Estimates for ideal, clean interfaces

P21/c NdS2(100) on Pnma GeS(100) by ML-r²SCAN+rVV10 -> work of separation 0.5 J m⁻²